Calculated results with some random noise added

## ferroelectric orthorhombic HfO2, V_Hf-F_O associate
approximate hybrid DFT (HSE06) results
remark: F_O–v_Hf(+1) can rearrange into a lower defect; the host may rearrange around F_O–v_Hf(+1); F_O–v_Hf can rearrange into a lower defect; v_Hf(0) can rearrange into a lower defect; the host may rearrange around v_Hf(0); v_Hf can rearrange into a lower defect
binding energy (positive if they attract) (F_O(+1) + v_Hf(0) → F_O–v_Hf(+1)): 0.5 eV

## GaN in P63mc, As migration by the interstitial mechanism, wurtzite, charge +3
approximate hybrid DFT (HSE06) results
migration barrier (within the (0 0 1) plane): 1.56 eV